CuGa2MnRh2Ti2 (P-4m2); ML-r2SCAN; resistivity ρ at 300 K 32.3 μΩ·cm
CuIn11Sc6Ti39 (P1); ML-r2SCAN; resistivity ρ at 300 K 206 μΩ·cm
Au3Mg2Zn (P4/mmm); ML-r2SCAN; resistivity ρ at 300 K 7.9 μΩ·cm
Al6Au3Cs6Sc2 (P3); ML-r2SCAN; resistivity ρ at 300 K 96 μΩ·cm
Ba2Au3 (P-3m1); ML-PBEsol; resistivity ρ at 300 K 37.4 μΩ·cm
CrAu14Al (Amm2); ML-r2SCAN; resistivity ρ at 300 K 14.3 μΩ·cm
S6Ti23 (Fm-3m); ML-r2SCAN; resistivity ρ at 300 K 218 μΩ·cm
Ir3La5MgRu (I222); ML-r2SCAN; resistivity ρ at 300 K 64 μΩ·cm
Al2Sc3Y3Zn7 (F-43m); ML-PBEsol; resistivity ρ at 300 K 61 μΩ·cm
LaRh2Si2 (I4/mmm); ML-r2SCAN; resistivity ρ at 300 K 22.3 μΩ·cm
DyZn2 (Imma); ML-PBEsol; resistivity ρ at 300 K 34.0 μΩ·cm
Ag6Fe6Ge6Mn2Y3 (P63mc); ML-r2SCAN; resistivity ρ at 300 K 96 μΩ·cm